Machine-learning estimates for possibly hypothetical materials (not simulated directly).

Within ML-r2SCAN+rVV10, Mg(0001) on SrO-ended SrTiO3(001) (cubic perovskite structure) (remark: this method failed a lab check) is found to have a work of separation of 0.73 J/m².
Within ML-DFT-r2SCAN, amorphous Ta39B28Al33 (remark: a learned potential made the glass) is found to have a formation energy of -0.22 eV/atom.
AlBO<sub>x</sub> glass (Al:B = 87:13) was studied in ML-r2SCAN+rVV10 (remark: a learned potential made the glass), where its Young's modulus equals 151 GPa.
Rh3Ga2Si4 [Pmmn] was studied in ML-DFT-r2SCAN, where its bulk modulus equals 173 GPa.
CaCr<sub>2</sub>GeS<sub>6</sub> [R3] was studied in ML-DFT-r2SCAN, where its hole mass equals 2.69 m_e.
YRh<sub>6</sub>In<sub>5</sub>(11-2) surface [C2/c] was studied in ML-RPBE, where its adsorption energy of OOH by RPBE equals 2.93 eV.
Within ML-r2SCAN+rVV10, S<sub>0.44</sub>Sb<sub>0.39</sub>As<sub>0.17</sub> glass (remark: a learned potential made the glass) is found to have a Young's modulus of 21.7 GPa.
a two-layer FeI<sub>2</sub> slab was studied in ML-r2SCAN+rVV10 (remark: this method failed a lab check), where its work of separation equals 0.216 J/m².
Within ML-r2SCAN+rVV10 with HSE06 band edges, ZrPtGe(100) on top of GaAs(110) (remark: this method failed a lab check) is found to have an electron barrier of 0.80 eV.
Zr<sub>3</sub>RhGa<sub>3</sub>(100) surface [Pm-3m] was studied in ML-DFT-r2SCAN, where its surface energy equals 1.61 J/m².
The (111) surface of FeLa2Cu [P4/mmm] was studied in ML-DFT-r2SCAN, where its work function equals 2.79 eV.
CaBeGe<sub>2</sub>O<sub>6</sub> [C2/c] was studied in ML-DFT-HSE06, where its predicted band gap equals 5.32 eV.